Estimates, from a fitted model

# ML-estimated formation enthalpy [eV per atom]; ML-estimated melting point [K]; ML-estimated volume per atom V₀ [Å³]; ML-estimated θ_D [K]
NdFeTe3 | -0.90, 1316, 26.7, 190
Cr0.7Fe0.323Bi | 0.03, 1019, 21.7, 184
GaI | -0.43, 586, 32.8, 155
Y4Pd3 | -0.81, 1304, 23.6, 175
Pb3Se5 | -0.34, 956, 27.3, 155
AsN | 0.16, 882, 15.14, 355
Cd(HS)2 | -0.39, 694, 18.09, 203
PtIn | -0.55, 1519, 19.33, 234